Values estimated by a neural network.

When crystalline TaTiC2 on amorphous HfO2 is calculated with ML-r2SCAN (remark: a learned potential made the glass; this method failed a lab check), the EWF is 4.1 eV.
When the Cu3Hf/SiO2 interface is calculated with ML-r2SCAN (remark: a learned potential made the glass; this method failed a lab check), the EWF is 4.0 eV.
When the MoNi/SiO2 interface is calculated with ML-r2SCAN (remark: a learned potential made the glass; this method failed a lab check), the EWF is 4.3 eV.
When the crystalline ScRuN2/HfO2 interface is calculated with ML-r2SCAN (remark: a learned potential made the glass; this method failed a lab check), the EWF is 4.0 eV.